According to ML-r²SCAN, Y6Sc5Ga4Ru4W (P1) has a bare plasma frequency ωpl of 1.79 eV.
At the ML-r2SCAN+rVV10 with HSE06 band edges level, a Pm3̄m MgPd(110) contact to P6₃/mmc molybdenum disulfide (0001) (remark: this method failed a lab check) shows an n-type barrier height of 0.46 eV.
At the ML-r²SCAN level, Sc3CoC4 on Ge(001) shows an interface energy E_int of 0.11 J/m².
According to ML-HSE, CsTl4InAl4Si5O20 (P-4) has a static dielectric constant κ of 10.8.
At the ML-r²SCAN level, the (101) surface of Ti8Ru3Pd (P4/mmm) shows a work function of 3.61 eV.
According to ML-r²SCAN, Ca₂Y₂Pd₃ (R3̄m, no. 166) has a bulk modulus K of 54 GPa.
At the ML-HSE level, ZnBe₃Se₄ (Pmn2₁, no. 31) shows an ε_inf of 5.66.
At the ML-r²SCAN level, Bi4Ti3O12 (P-1) shows a conduction-band effective mass of 2.31 m₀.